an ML model of the study of a defect (r2SCAN, against HSE06's band edges) gives interstitial Fe in Al2SiO5 (P-1) (remark: further charges may be stable) a formation energy of the defect with the Fermi level at mid-gap, under growth conditions that favour it of 4.58 eV.
ML-r2SCAN+rVV10 gives HfIr$_{3}$(110) deposited on CuInSe$_{2}$(103) (remark: this method failed a lab check) an interfacial work of separation of 2.86 J m-2.
ML-DFT (r2SCAN) predicts that BaPr$_{2}$Sn$_{2}$ (P4/mbm) has a bulk modulus B of 45.5 GPa.
ML-DFT (r2SCAN) gives Sr$_{2}$ZrGeO$_{6}$ (P$\bar{3}$m1) a static dielectric constant of 31.4.
an ML model of a dielectric-dependent hybrid + SOC gives PbTiO$_{3}$/NaTa$_{0.25}$Nb$_{0.75}$O$_{3}$, pseudomorphic on AgSbO$_{3}$(001) (remark: this method failed a lab check) a conduction band offset ΔE$_{c}$ (positive if lower in PbTiO$_{3}$) of -0.13 eV.
ML-r2SCAN+rVV10 predicts that Bi$_{2}$In$_{4}$S$_{9}$(001) deposited on InGaSb$_{2}$(100) [zincblende (110)] (remark: this method failed a lab check) has an interfacial work of separation of 0.59 J m-2.
ML-DFT (r2SCAN) predicts that EuGaO3 (Pnma) has a lattice contribution to the thermal conductivity at room temperature (directional average, single isotope per element, r2SCAN + BTE) of 6.3 W/mK.
ML-r2SCAN+rVV10 predicts that Nb4Al3Ni2Au3 (R-3m) has a G of 78 GPa.
ML-DFT (r2SCAN) gives YRhAl (Pnma) a plasma frequency of 3.61 eV.
ML-hybrid DFT (HSE06) predicts that CuInZrTe$_{4}$ (P4$_{1}$22) has an estimated bandgap energy of 0.29 eV.
ML-r2SCAN+rVV10 gives the (0001) surface plane of ZrBr$_{2}$ (zirconium(II) bromide) (R$\bar{3}$m) a valence band maximum below the vacuum level of 3.76 eV.
ML-hybrid DFT (HSE06) predicts that C$_{4}$H$_{4}$KN$_{4}$O$_{6}$ (Pmna) has an ε$_{inf}$ of 2.59.